amorphous Si72Al23Ca5 oxide by ML-r2SCAN+rVV10 (remark: a learned potential made the glass) -> gravimetric density 2.37 g cm⁻³
Y2HoScTe6Se6 (space group R3) by ML-r2SCAN+rVV10 -> B0 33.4 GPa
ordered Mg0.75Zn0.25O2 (space group R-3), temperature: 300 by ML-r2SCAN -> directionally averaged lattice thermal conductivity κl at 300 K for a monoisotopic composition (Peierls–Boltzmann equation, r2SCAN) 16.0 W/(m K)
RbNa2AgF8 (space group I4/mcm) by ML-r2SCAN -> low-frequency dielectric constant 5.83
Bi2NiRuO8 (space group P21) by ML-r2SCAN+U -> predicted energy band gap 0.00 eV
Hf2TcO6 (space group I4132) by ML-r2SCAN -> predicted energy band gap 1.72 eV
lisiguangite (BiCuPtS3), lead atom occupying a bismuth lattice site, in the growth that favours it most by ML-r2SCAN with HSE06 band edges (remark: further charges may be stable) -> formation energy with the Fermi level at midgap 0.24 eV
cubic titanium nitride (100) contact to orthorhombic tin tungstate (010) by ML-r2SCAN+rVV10 with HSE06 band edges (remark: this method failed a lab check) -> n-SBH -0.08 eV
non-crystalline Bi0.4S0.28Ge0.17Ag0.15 by ML-r2SCAN with HSE06's shift (remark: a learned potential made the glass; this method failed a lab check) -> predicted Tauc bandgap Eg 0.63 eV
Co2Ru (space group P-3m1), (01-11) surface by ML-r2SCAN -> surface energy 2.30 J/m2
ZnIn2S4 (space group Fd-3m) by ML-r2SCAN -> r2SCAN-calculated ε_inf 6.50
Ta7Ru6C8 (space group P6/m), (12-31) surface by ML-BEEF-vdW, on RPBE's structures -> energy of adsorption Ead of hydrogen at the BEEF-vdW level -0.62 eV
Zn16Si16PN31 (space group P1) by ML-r2SCANh -> predicted energy band gap 4.07 eV
MgCo2O4 (space group P4122) by ML-r2SCAN, quasi-harmonic to first order -> mean linear thermal expansion coefficient at 300 K from r2SCAN 6.0 10⁻⁶/K
CaZnCdHg2Se5 (space group I-4m2), (100) surface, from the bulk band edges by ML-HSE06 -> valence band maximum below the vacuum level 5.95 eV
amorphous Fe72Si12Ge16 by ML-r2SCAN (remark: a learned potential made the glass; the modulus is about 15% above a fully relaxed glass's) -> modulus of elasticity 137 GPa